Output of a DFT surrogate:

[ML-r2SCAN] tetragonal Hf2MnPt9(1 0 0) slab (space group No. 123): E_vac − EF = 4.8 eV
[ML-r2SCAN] LaMg14Al (space group Amm2), (120) surface: E_vac − EF = 3.6 eV
[ML-r2SCAN] orthorhombic TaTi11(1 0 0) slab (space group No. 71): E_vac − EF = 4.1 eV
[ML-r2SCAN+D4] ZrNbTe4 (space group C2/m), (100) surface: E_vac − EF = 4.9 eV
[ML-r2SCAN] ZrPdCu2 (space group Pmmn), (001) surface: E_vac − EF = 4.4 eV
[ML-r2SCAN+rVV10] hexagonal YCuIn(10-10) slab (space group No. 189): E_vac − EF = 3.7 eV
[ML-r2SCAN] tetragonal TiGe(0 0 1) slab (space group No. 141): E_vac − EF = 3.8 eV
[ML-r2SCAN+rVV10] cubic Co2FeSn(1 1 0) slab (space group No. 225): E_vac − EF = 4.7 eV
[ML-r2SCAN] hexagonal YSc3Mg3(0001) slab (space group No. 176): E_vac − EF = 3.6 eV
[ML-r2SCAN] tetragonal Ni5Pt4(1 1 0) slab (space group No. 139): E_vac − EF = 5.0 eV
[ML-r2SCAN] tetragonal BaHf2Sc(0 0 1) slab (space group No. 129): E_vac − EF = 2.3 eV
[ML-r2SCAN+rVV10] rhombohedral Zn3In4(10-17) slab (space group No. 148): E_vac − EF = 4.1 eV
[ML-r2SCAN] orthorhombic BaIrSb2(0 1 0) slab (space group No. 63): E_vac − EF = 4.3 eV
[ML-r2SCAN+rVV10] orthorhombic La4IrTe3(2 0 1) slab (space group No. 65): E_vac − EF = 3.2 eV
[ML-r2SCAN] tetragonal ZnAl2Si(1 1 3) slab (space group No. 123): E_vac − EF = 4.2 eV
[ML-r2SCAN] cubic Ac3RhN(1 1 0) slab (space group No. 221): E_vac − EF = 2.4 eV
[ML-r2SCAN] tetragonal KPtBi(1 1 0) slab (space group No. 139): E_vac − EF = 3.0 eV
[ML-r2SCAN] orthorhombic Mg3WZr3(0 0 1) slab (space group No. 63): E_vac − EF = 3.8 eV
[ML-r2SCAN] orthorhombic CoGa(1 0 1) slab (space group No. 51): E_vac − EF = 4.6 eV
[ML-r2SCAN] CaB4 (space group P4/mbm), (211) surface: E_vac − EF = 3.7 eV
[ML-r2SCAN] monoclinic Mn2AgAl(0 0 1) slab (space group No. 6): E_vac − EF = 4.2 eV
[ML-r2SCAN] trigonal PtZn4(01-12) slab (space group No. 152): E_vac − EF = 4.5 eV
[ML-r2SCAN] Zr4TiZn (space group Cmmm), (111) surface: E_vac − EF = 3.7 eV
[ML-r2SCAN] hexagonal Ca6RuPd2(21-30) slab (space group No. 189): E_vac − EF = 2.6 eV
[ML-r2SCAN] tetragonal ZrPd8(3 0 1) slab (space group No. 139): E_vac − EF = 4.8 eV
[ML-r2SCAN] tetragonal Ba2Sn2O5(1 0 1) slab (space group No. 123): E_vac − EF = 2.9 eV
[ML-r2SCAN] orthorhombic Ti3Ge3Pt4W2(3 1 0) slab (space group No. 47): E_vac − EF = 4.5 eV
[ML-r2SCAN+rVV10] hexagonal Zn2Rb2Br(0001) slab (space group No. 194): E_vac − EF = 2.6 eV
[ML-r2SCAN] Heusler Ru2NbAl(1 0 0) slab: E_vac − EF = 3.6 eV
[ML-r2SCAN] hexagonal Yb2V3O7(11-22) slab (space group No. 194): E_vac − EF = 3.5 eV
[ML-r2SCAN] orthorhombic ScCr2(1 1 0) slab (space group No. 63): E_vac − EF = 3.4 eV
[ML-r2SCAN] monoclinic Sc5TeS5(0 1 0) slab (space group No. 12): E_vac − EF = 3.4 eV